Neither calculated nor measured, every value below is a machine-learned model's estimate of what the named method would find. Some random noise has been added.

If you need the pair binding energy for neutral pair from neutral constituents (positive means attraction) for the Be-C pair (Be_Si–C_Si) in zinc-blende SiGe (long-range-ordered alloy), surrogate HSE06 gives -0.2 eV.
The interstitial trapping energy (energy before capture minus energy after, neutral charge states throughout) that surrogate HSE06 assigns to an interstitial B atom attached to a single Bi4V defect in diamond cubic Si (Fd-3m, no. 227) is 2.59 eV.
Note that the surrogate HSE06 binding energy (neutral pair from neutral constituents, energy released on pairing) for the Co_i–Ca_Si center in zinc-blende SiGe (F-43m, alloy with ordered site occupancy) is 1.9 eV.
The short answer is that the surrogate HSE06 binding energy (isolated defects minus complex) for neutral defects for Ru on Ge's site next to interstitial Zr in zinc-blende SiGe (F-43m, an ordered alloy) is 2.1 eV.
The entry for the ruthenium interstitial neighboring a substitutional magnesium atom in diamond-cubic Ge records the surrogate HSE06 Eb (neutral pair from neutral constituents, energy cost of separating the pair) as about 2.1 eV.
